Approximate values: calculated results with some random noise added.

In the approximate HSE06+SOC description of Al0.5Ga0.5As0.9375Sb0.0625/GaAs on GaAs(001), the CBO (GaAs − Al₀.₅Ga₀.₅As₀.₉₃₇₅Sb₀.₀₆₂₅) is about -0.28 eV.
We consider the As-for-Si substitution at plane 4, site 2 (4-fold coordinated by Si) in a-Co₀.₅₀Si₀.₅₀-on-Si contact sample 2, for which the approximate HSE06+SOC change in electron Schottky barrier height is about -0.95 eV.
The approximate r²SCAN functional places the transition level (+2/0) above Ev for the hydrogen-tin pair (Hᵢ–Sn_In) in zinc-blende indium phosphide (F4̄3m) at about 0.24 eV.
Q: What is the approximate HSE double donor level (+2/+1) below Ec for the hafnium-fluorine pair (Hf_Al–F_O) in rhombohedral LAO (R3̄c)? A: 0.53 eV.
Approximate HSE06+SOC predicts the VBO (GaAs − In₀.₁₈₇₅Al₀.₆₂₅Ga₀.₁₈₇₅P) for the GaAs/In₀.₁₈₇₅Al₀.₆₂₅Ga₀.₁₈₇₅P heterojunction grown on GaAs(110) to be about 0.57 eV.
For a system consisting of the vacancy-nitrogen pair (V_O–N_O) in beta-gallium(III) oxide (C2/m), the approximate PBE0 binding energy for (N_O–V_O)•• formed from N_O× + V_O•• (positive = bound) is 0.07 eV.
For the oxygen-niobium pair (Oᵢ–Nb_Zr) in monoclinic zirconium dioxide, the binding energy for neutral pair from neutral constituents (positive = bound) at the approximate HSE level of theory is about 1.3 eV.
For Sb for Si in plane 3 (site 1, with 4 Si as neighbours) at a contact of amorphous Ni0.50Si0.50 on Si, sample 3, the segregation energy ΔE_seg vs. bulk expected from approximate r²SCAN (VASP, relaxed, force limit: 0.02, k points: 4, spin orbit: False) is -0.64 eV.
For a system consisting of Al on Ti's site next to F on O's site in anatase TiO2 (I41/amd), the approximate HSE donor level (+1/0) above Ev is about 0.73 eV.
Note on the vacancy-magnesium pair (V_Sc–Mg_Sc) in cubic scandia (Ia3̄) (remark: Mg_Sc–v_Sc(+1) can rearrange into a lower defect; the host may rearrange around Mg_Sc–v_Sc(+1); the host may rearrange around v_Sc(+1)): binding energy for (Mg_Sc–V_Sc)• formed from Mg_Sc× + V_Sc• (positive = bound) with approximate HSE is about 1.30 eV.
In the case of the Σ3(112) grain boundary of molybdenum with solute C in interstice 1, the segregation energy per defect from approximate r²SCAN (VASP, on a learned potential's structure, cutoff ev: 450, mesh ang: 32, semicore: True) is about -1.23 eV.
Note on the yttrium-tungsten pair (Y_Hf–W_Hf) in monoclinic hafnia (P2₁/c) (remark: the host may rearrange around Y_Hf(+1)): binding energy for Fermi level at the host's own trapped hole's level (positive = bound) with approximate HSE is about 0.2 eV.
System: the HgₓCd₁₋ₓSe (x = 0.625)/Hg₀.₁₈₇₅Zn₀.₈₁₂₅S₀.₀₆₂₅Te₀.₉₃₇₅ heterojunction grown on Zn₀.₁₈₇₅Cd₀.₈₁₂₅Se(001); functional: approximate HSE06+SOC; VBO (Hg₀.₆₂₅Cd₀.₃₇₅Se − Hg₀.₁₈₇₅Zn₀.₈₁₂₅S₀.₀₆₂₅Te₀.₉₃₇₅): -0.16 eV.
System: F on O's site next to Si on Ga's site in β-Ga2O3 (C2/m); functional: approximate r²SCAN; relative energy of the most stable configuration found at 4.29 Å separation (q = +2, closest pair set to zero): -0.15 eV.
The entry for the Sb-for-Ge substitution at plane 3, site 1 (4-fold coordinated by Ge) in a-Ti₀.₅₀Ge₀.₅₀-on-Ge contact sample 2 records the approximate r²SCAN (VASP, unrelaxed, k points: 4, spin orbit: False) segregation energy ΔE_seg vs. bulk as about -0.5 eV.
With exchange and correlation described by approximate r²SCAN+rVV10 with HSE06 band edges, the CBO (InSe − SrV₂O₆) for P63/mmc InSe(0001) on Pnma SrV2O6(001) is -0.9 eV.
Density functional theory with approximate r²SCAN puts the upper bound for the barrier height of long-range 3-D migration for Cu migration by the interstitial mechanism in TiO2 (P42/mnm, rutile, charge +1) at about 1.34 eV.
